formula  method  remark  work of separation with slabs frozen at the interface geometry [J m⁻²]
crystalline BaTiN2 gate electrode on a-HfO2, interfacial oxygen 2 nm⁻²  ML-r2SCAN  a learned potential made the glass  3.3
Pt3Zn gate electrode on a-HfO2  ML-r2SCAN  a learned potential made the glass  1.6
crystalline Lu3V gate electrode on a-HfO2  ML-r2SCAN  a learned potential made the glass  4.4
Sc3Ba on amorphous HfO2  ML-r2SCAN  a learned potential made the glass  3.2
Be3Zr gate electrode on a-SiO2  ML-r2SCAN  a learned potential made the glass  2.6
crystalline NbIrN2 gate electrode on a-Al2O3  ML-r2SCAN  a learned potential made the glass  1.5
crystalline Mo3VN4 gate electrode on a-HfO2  ML-r2SCAN  a learned potential made the glass  2.0
crystalline Hf3MoC4 on amorphous ZrO2 with 4.5 O/nm² between them  ML-r2SCAN  a learned potential made the glass  4.1
Ta3Ru on amorphous HfO2  ML-r2SCAN  a learned potential made the glass  3.3
NiZn gate electrode on a-Al2O3  ML-r2SCAN  a learned potential made the glass  1.0
crystalline Zr3WN4 gate electrode on a-ZrO2, interfacial oxygen 2 nm⁻²  ML-r2SCAN  a learned potential made the glass  4.7
crystalline Nb3AlN4 gate electrode on a-HfO2  ML-r2SCAN  a learned potential made the glass  2.4